Rough figures, taken from calculations and perturbed at random.

The entry for the (V_O + V_Al) complex in theta-alumina (remark: v_Al(-3) may not be converged) records the approximate DFT-HSE06 binding energy (positive if they attract) (Fermi level at mid-gap) as about 4.21 eV.
For the (V_Al + Mg_Al) complex in w-aluminum nitride (remark: Mg_Al–v_Al can rearrange into a lower defect; v_Al can rearrange into a lower defect), the binding energy (positive if they attract) (Mg_Al(-1) + v_Al(+1) → Mg_Al–v_Al(0)) expected from approximate DFT-HSE06 is 0.56 eV.
For the (V_O + Sc_Hf) complex in orthorhombic HfO2 (hafnium oxide) (Pca2_1, No. 29), approximate DFT-r2SCAN gives the binding energy (positive if they attract) (Sc_Hf(-1) + v_O(0) → Sc_Hf–v_O(-1)) as 0.74 eV.
For the binding energy (positive if they attract) (C_N(0) + O_N(+1) → C_N–O_N(+1)) of the (O_N + C_N) complex in w-aluminum nitride, approximate DFT-HSE06 yields -0.01 eV.
Within approximate DFT-r2SCAN, the binding energy (positive if they attract) (Mg_In(-1) + Mg_In(-1) → Mg_In–Mg_In(-2)) for the (Mg_In + Mg_In) complex in bixbyite indium oxide comes to about -0.29 eV.
Result for the (V_Be + V_Be) complex in wurtzite beryllium oxide (remark: v_Be–v_Be can rearrange into a lower defect), approximate PBE0 level, binding energy (positive if they attract) (v_Be(-1) + v_Be(-1) → v_Be–v_Be(-2)): 0.11 eV.
The approximate DFT-r2SCAN binding energy (positive if they attract) (Mg_Zr(-2) + Ta_Zr(0) → Mg_Zr–Ta_Zr(-2)) for the (Ta_Zr + Mg_Zr) complex in monoclinic zirconia is -0.26 eV.
For the (V_In + Hf_In) complex in monoclinic InGaZnO4 (IGZO) (P2/m, No. 10, ordered alloy structure) (remark: Hf_In–v_In can rearrange into a lower defect), we find the approximate PBE0 binding energy (positive if they attract) (Hf_In(+1) + v_In(-2) → Hf_In–v_In(-1)) to be about 1.05 eV.
Evaluating the binding energy (positive if they attract) (Ge_Zr(0) + F_i(0) → Ge_Zr–F_i(0)) for the (F_i + Ge_Zr) complex in monoclinic zirconia (P2_1/c, No. 14) (remark: Ge_Zr–F_i can rearrange into a lower defect; the host may rearrange around F_i(0); F_i can rearrange into a lower defect) with approximate PBE0 gives 0.64 eV.
Approximate DFT-HSE06 puts the binding energy (positive if they attract) (Sn_Hf(0) + v_Hf(-1) → Sn_Hf–v_Hf(-1)) for the (V_Hf + Sn_Hf) complex in m-hafnium oxide (remark: the host may rearrange around Sn_Hf–v_Hf(-1); Sn_Hf–v_Hf can rearrange into a lower defect; the host may rearrange around v_Hf(-1)) at -0.1 eV.
Density functional theory with approximate PBE0 puts the binding energy (positive if they attract) (C_O(+6) + S_O(+2) → C_O–S_O(+8)) for the (S_O + C_O) complex in monoclinic hafnium oxide (P2_1/c, No. 14) (remark: the host may rearrange around C_O–S_O(+8); C_O–S_O(+8) may not be converged; the host may rearrange around C_O(+6); C_O(+6) may not be converged; a level of C_O–S_O may be missing) at -0.82 eV.
The approximate DFT-HSE06 binding energy (positive if they attract) (Mo_W(0) + v_S(-1) → Mo_W–v_S(-1)) for the (V_S + Mo_W) complex in 2H-tungsten disulfide is about 0.21 eV.
Going by approximate DFT-r2SCAN, the binding energy (positive if they attract) (Be_Si(-2) + O_C(+2) → Be_Si–O_C(0)) for the (O_C + Be_Si) complex in 4H-silicon carbide should be about 3.09 eV.
Within the approximate DFT-HSE06 approximation, the binding energy (positive if they attract) (Fermi level at the conduction band's bottom) for the (V_Sn + V_O) complex in rutile tin dioxide (P4_2/mnm, No. 136) (remark: v_O–v_Sn can rearrange into a lower defect; v_Sn(-4) may not be converged; v_Sn can rearrange into a lower defect) takes the value about 4.39 eV.
Checked the approximate DFT-HSE06 binding energy (positive if they attract) (Li_Zn(+1) + v_Ga(0) → Li_Zn–v_Ga(+1)) for Li on Zn's site next to a vacancy of Ga in InGaZnO4 (P2/m, an ordered alloy) (remark: the host may rearrange around Li_Zn–v_Ga(+1); Li_Zn–v_Ga can rearrange into a lower defect; the host may rearrange around v_Ga(0); v_Ga can rearrange into a lower defect) and got 2.0 eV.
In this work, the binding energy (positive if they attract) (Al_Zr(-1) + N_O(+4) → Al_Zr–N_O(+3)) for the (N_O + Al_Zr) complex in monoclinic HfZrO4 (HZO) (Pc, No. 7, ordered alloy structure) at the approximate PBE0 level is about 2.50 eV.
In this work, the binding energy (positive if they attract) (Ga_Al(0) + N_i(+3) → Ga_Al–N_i(+3)) for the (N_i + Ga_Al) complex in wurtzite aluminum nitride (P6_3mc, No. 186) at the approximate DFT-HSE06 level is about 0.21 eV.
The approximate DFT-HSE06 data give the binding energy (positive if they attract) (Ga_Zn(+1) + Si_Zn(+2) → Ga_Zn–Si_Zn(+3)) for the (Si_Zn + Ga_Zn) complex in wurtzite zinc oxide as -1.1 eV.
